Rough figures, taken from calculations and perturbed at random

Q: What does approximate HSE06 give for a H interstitial next to an extra, interstitial H atom in monoclinic HfO2 [P21/c]?
A: The position of the +2/0 level above the VBM is 3.04 eV.